Surrogate-model predictions

C on Ca's site next to interstitial Cl in CaF2 [Fm-3m] was studied in ML-HSE06 hybrid DFT, where its pair binding energy ((C_Ca–Cl_i)²⁺ formed from C_Ca²⁺ + Cl_i⁰, positive means attraction) equals 1.26 eV. A defect pair of interstitial vanadium and interstitial vanadium in ferroelectric orthorhombic HfO2 was studied in surrogate HSE06 hybrid DFT, where its pair binding energy ((vanadium_i–vanadium_i)²⁺ formed from vanadium_i⁺ + vanadium_i⁺, positive means attraction) equals 0.54 eV. Within surrogate HSE06 hybrid DFT, the Pd_Si-Fe_i complex in Si is found to have a pair binding energy (Fermi level in the middle of the gap, positive means attraction) of 0.82 eV. Within surrogate HSE06 hybrid DFT, the Ag_Si-B_Hf complex in HfSiO4 [I4_1/amd] (remark: shallow levels aren't counted) is found to have an E(2+/+) - E_VBM of 0.22 eV. Within surrogate HSE06 hybrid DFT, the N_O-Zn_Y complex in cubic Y2O3 (remark: shallow levels aren't counted) is found to have an E(+/-) - E_VBM of 2.45 eV. La on Zr's site next to Lu on Zr's site in ZrSiO4 [I41/amd] was studied in ML-estimated HSE06 hybrid DFT (remark: shallow levels aren't counted), where its E_CBM - E(-/2-) equals 5.62 eV. S on O's site next to Sn on In's site in bixbyite In2O3 [Ia-3] was studied in ML-predicted HSE06 hybrid DFT, where its pair binding energy (neutral pair from neutral constituents, positive means attraction) equals -0.02 eV. Ag migration by the interstitial mechanism in Cu2O [Pn-3m] (cuprite, charge +1) was studied in ML-r2SCAN meta-GGA, where its migration barrier equals 0.27 eV. The B_Ga-F_As complex in GaAs was studied in ML-HSE06 hybrid DFT, where its pair binding energy ((B_Ga–F_As)²⁺ formed from B_Ga⁰ + F_As²⁺, positive means attraction) equals 0.35 eV. Ti on Hf's site next to Zn on Zr's site in HfZrO4 [Pc] (an ordered alloy) was studied in ML-HSE06 hybrid DFT, where its pair binding energy (neutral pair from neutral constituents, positive means attraction) equals 0.4 eV. Be on Al's site next to Br on N's site in wurtzite AlN [P63mc] was studied in ML-predicted HSE06 hybrid DFT, where its pair binding energy ((Be_Al–Br_N)⁺ formed from Be_Al⁻ + Br_N²⁺, positive means attraction) equals 2.25 eV. The C_Al-C_La complex in rhombohedral perovskite LaAlO3 was studied in ML-estimated HSE06 hybrid DFT (remark: shallow levels aren't counted), where its E(4+/3+) - E_VBM equals 0.33 eV. Be on Cd's site next to interstitial Ni in zinc-blende CdTe [F-43m] was studied in ML-HSE06 hybrid DFT (remark: shallow levels aren't counted), where its E(+/0) - E_VBM equals 0.52 eV. Within ML-predicted HSE06 hybrid DFT, Br on N's site next to Nb on Ga's site in wurtzite GaN [P63mc] (remark: shallow levels aren't counted) is found to have an E(2+/0) - E_VBM of 2.86 eV. Within ML-predicted HSE06 hybrid DFT, the Sc_Ga-Si_Ga complex in GaSb is found to have a pair binding energy (Fermi level in the middle of the gap, positive means attraction) of 0.04 eV. The Fe_Si-V_O complex in low quartz (SiO2) was studied in ML-predicted HSE06 hybrid DFT, where its pair binding energy ((Fe_Si–V_O)⁰ formed from Fe_Si⁰ + V_O⁰, positive means attraction) equals 2.42 eV.